Machine-learning estimates, not calculations

Calculations on Li replacing a Ga atom paired with a Ta atom occupying a Ga site in beta-Ga2O3 with ML-estimated HSE06 yield a pair binding energy for a Fermi level at mid-gap of 2.03 eV.
Calculations on the C_i-Cr_i complex in diamond cubic Si (space group Fd-3m) with estimated HSE06 yield a pair binding energy (C_i(0) + Cr_i(+1) → C_i–Cr_i(+1)) of 1.31 eV.
Calculations on a C_Al substitution next to interstitial copper in alpha-Al2O3 (space group R-3c) with surrogate HSE06 yield a binding energy with the Fermi level at the valence band's top of -0.55 eV.
With ML-estimated HSE06, we obtain for the Hf_B-S_N pair in BN (space group F-43m) an association energy for Hf_B(-1) + S_N(+1) → Hf_B–S_N(0) of 1.5 eV.
Calculations on interstitial H beside Sb replacing a Ge atom in SiGe, ordered as zinc blende (the real alloy is random) with estimated HSE06 yield a binding energy (positive if they attract) (Fermi level at the conduction band's bottom) of 0.63 eV.
Calculations on one Fe atom in an interstitial position and Lu occupying one Hf site on neighbouring sites in baddeleyite-type HfO2 with ML-HSE06 yield a neutral binding energy of 3.56 eV.
With ML-HSE06, we obtain for Nb in place of one La atom next to W replacing an Al atom in rhombohedral LaAlO3 (space group R-3c) a binding energy of the complex formed via Nb_La(+2) + W_Al(+3) → Nb_La–W_Al(+5) of -0.4 eV.
With estimated HSE06, we obtain for Na at a site normally held by Zn as a nearest neighbour of the P_S substitutional defect in sphalerite (ZnS) a binding energy when E_F lies at the valence band's top of 1.21 eV.
With surrogate HSE06, we obtain for B substituting for Ga paired with La substituting for Ga in wurtzite GaN a reaction energy gain for B_Ga(0) + La_Ga(0) → B_Ga–La_Ga(0) of 0.57 eV.
Calculations on the Na interstitial directly beside Nb substituting for Zr in zircon, ZrSiO4 with ML-predicted HSE06 yield a reaction energy gain for Nb_Zr(-1) + Na_i(+1) → Nb_Zr–Na_i(0) of 0.82 eV.
With ML-estimated HSE06, we obtain for a nearest-neighbor pair of Y in place of one Hf atom and I on the O site in hafnon, HfSiO4 an equilibrium binding energy at the conduction band's bottom of -0.09 eV.
With ML-HSE06, we obtain for a hydrogen atom at an interstitial site beside an yttrium atom occupying a carbon site in 3C-SiC an energy lowering upon pairing, Y_C(0) + H_i(+1) → Y_C–H_i(+1) of 1.52 eV.
Calculations on the Nb-on-Al substitution directly beside the N vacancy in wurtzite AlN with ML-estimated HSE06 yield a neutral complex dissociation energy of 2.6 eV.
With ML-predicted HSE06, we obtain for an interstitial Cl atom and C substituting for Ge on neighbouring sites in diamond-cubic Ge (space group Fd-3m) a binding energy when E_F lies at the valence band's top of 0.5 eV.
Calculations on a complex of an extra, interstitial chromium atom and a hydrogen interstitial in monoclinic ZrO2 with ML-predicted HSE06 yield a binding energy associated with Cr_i(0) + H_i(+1) → Cr_i–H_i(+1) of 0.47 eV.
With ML-HSE06, we obtain for interstitial Cu next to interstitial K in α-quartz SiO2 a binding energy (attraction positive) for Cu_i(+2) + K_i(+1) → Cu_i–K_i(+3) of -1.35 eV.
With ML-estimated HSE06, we obtain for Al on La's site next to Re on La's site in hexagonal La2O3 a binding energy, neutral complex from neutral partners of 0.32 eV.
Calculations on the Y_Si-V_Si pair in β-Si3N4 with surrogate HSE06 yield a binding energy of the complex formed via Y_Si(-1) + v_Si(-4) → Y_Si–v_Si(-5) of -0.86 eV.
With ML-predicted HSE06, we obtain for Li on the Mg sublattice adjacent to a single Be interstitial in rock-salt MgO a binding energy (positive if they attract) (Li_Mg(-1) + Be_i(0) → Li_Mg–Be_i(-1)) of 0.34 eV.
Calculations on the first-neighbour pair formed by a single Ni atom replacing Ge and Fe on the Ge sublattice in argutite (GeO2) with estimated HSE06 yield a neutral binding energy of 0.53 eV.
With ML-estimated HSE06, we obtain for the As monovacancy and substitutional Zr on the Ga site on neighbouring sites in CuAu-I ordered InGaAs2 (space group P-4m2) (an ordered alloy) a binding energy (positive if they attract) (between neutral defects) of 0.31 eV.
Calculations on substitutional N on the S sublattice next to an extra, interstitial Co atom in 2H-MoS2 (space group P63/mmc) with ML-HSE06 yield a fixed-charge binding energy (q = 0) of 0.84 eV.
With surrogate HSE06, we obtain for Sb on Cu's site next to interstitial Be in cuprite Cu2O a binding energy for E_F pinned at the conduction band's bottom of 0.41 eV.
Calculations on Ga at a W site next to O in place of one Se atom in 2H-WSe2 (space group P63/mmc) with ML-HSE06 yield a binding energy for Ga_W(0) + O_Se(0) → Ga_W–O_Se(0) of 0.26 eV.
Calculations on Mo substituting for In beside Ag replacing an In atom in bixbyite In2O3 (space group Ia-3) with surrogate HSE06 yield a binding energy (positive if they attract) (between neutral defects) of 4.08 eV.
Calculations on a complex of substitutional Al on the Zn sublattice and K substituting for In in InGaZnO4 (space group P2/m) (an ordered alloy) with ML-HSE06 yield a binding energy of the complex formed via Al_Zn(+1) + K_In(0) → Al_Zn–K_In(+1) of 0.24 eV.
Calculations on the Ga_O-W_Ti pair in anatase TiO2 with ML-estimated HSE06 yield a binding energy (positive if they attract) (Ga_O(0) + W_Ti(+2) → Ga_O–W_Ti(+2)) of 0.56 eV.